Machine-learning estimates, not calculations

tetragonal WSi2(101) on a cubic TiRu(110) substrate by ML-predicted r²SCAN+rVV10 -> ideal work of separation 4.8 J m⁻²
hexagonal Y5Ge3(10-10) on a tetragonal CdZnTe2(100) [zincblende (110)] substrate by ML-predicted r²SCAN+rVV10 (remark: this method failed a lab check: work of separation) -> ideal work of separation 1.7 J m⁻²
CsCl-type NdCd(110) on a rhombohedral LaAlO3(10-14) substrate by ML-predicted r²SCAN+rVV10 (remark: this method failed a lab check: work of separation) -> ideal work of separation 1.8 J m⁻²
P-6m2 WN(0001) on Fd-3m MgAl2O4(111) by ML-predicted r²SCAN+rVV10 (remark: this method failed a lab check: work of separation) -> ideal work of separation 3.1 J m⁻²
hexagonal Zn(0001) on a MAX-phase Ti2GaN(0001) substrate by ML-predicted r²SCAN+rVV10 -> ideal work of separation 3.4 J m⁻²
perovskite NdRhO3(100) on a rhombohedral BiAlO3(11-20) substrate by ML-predicted r²SCAN+rVV10 -> ideal work of separation 3 J m⁻²
Pnma SrZnO2(100) on P-3m1 TiS2(0001) by ML-predicted r²SCAN+rVV10 -> ideal work of separation 0.4 J m⁻²
cubic LaH2(110) on a C40 NbGe2(10-10) substrate by ML-predicted r²SCAN+rVV10 -> ideal work of separation 2.1 J m⁻²